Machine-learning estimates, not calculations

We ran estimated r2SCAN+rVV10 on a film of Ti5Si3 (0001) on GeSb2Te4 (0001) (remark: this method failed a lab check: work of separation) and found that its interface separation energy is 2.13 J m⁻².

We ran estimated r2SCAN+rVV10 on P63/mmc Zr(0001) on C2/m SrBi2O4(100) (remark: this method failed a lab check: work of separation) and found that its interface separation energy is 2.17 J m⁻².

We ran estimated r2SCAN+rVV10 on Pm-3m TmAu(111) on Fd-3m LiGa(110) and found that its interface separation energy is 1.89 J m⁻².

When I41/amd BaCu2O2(100) on R-3m RbLuO2(0001) is calculated with estimated r2SCAN+rVV10, the interface separation energy is 0.37 J m⁻².

We ran estimated r2SCAN+rVV10 on Fm-3m Th(110) on Pm-3m ScPt3(111) and found that its interface separation energy is 3.81 J m⁻².

We ran estimated r2SCAN+rVV10 on a film of Ta6S (001) on Ni2Ge (100) and found that its interface separation energy is 4.5 J m⁻².

We ran estimated r2SCAN+rVV10 on a film of Yb (110) on Si (110) (remark: this method failed a lab check: work of separation) and found that its interface separation energy is 3 J m⁻².

We ran estimated r2SCAN+rVV10 on YVO4 (110) (zircon structure) with a Rh (111) overlayer (remark: this method failed a lab check: a work of adhesion's change between two substrates) and found that its work of interfacial separation per unit area is 1.01 J m⁻².

When TaN-terminated Ta2N (10−11) (ε-Fe2N structure) with a Rh (111) overlayer is calculated with estimated r2SCAN+rVV10 (remark: this method has passed no lab check, and failed one on pairs that react), the work of interfacial separation per unit area is 3.96 J m⁻².

When a film of CuAl (11-2) on CuAlSe2 (101) is calculated with estimated r2SCAN+rVV10 (remark: this method failed a lab check: work of separation), the interface separation energy is 1.33 J m⁻².

We ran estimated r2SCAN+rVV10 on a film of Pd7Se4 (010) on Nb5Si3 (100) and found that its interface separation energy is 3.75 J m⁻².

We ran estimated r2SCAN+rVV10 on a film of CuTe (001) on CoPt (001) and found that its interface separation energy is 1.53 J m⁻².